Machine-learning estimates (not simulated directly)

ML-r²SCAN gives Co17Al15 (I-4m2) a shear modulus of 115 GPa.